Formula & Symmetry & Case & Method & Energy of formation [eV] \\
\hline
MnIrO3 & Pnma & neutral O vacancy, under oxygen-rich conditions & ML-r²SCAN & 3.20 \\
Mg3Ni & P6_3/mmc & neutral Mg vacancy, under magnesium-rich conditions & ML-r²SCAN & 0.92 \\
Mg4AsNTe & Cmcm & neutral N vacancy, N-rich & ML-r2SCAN+rVV10 & 3.75 \\
BaHf4N6 & P2_1/m & neutral N vacancy, under nitrogen-rich conditions & ML-r²SCAN & 3.19 \\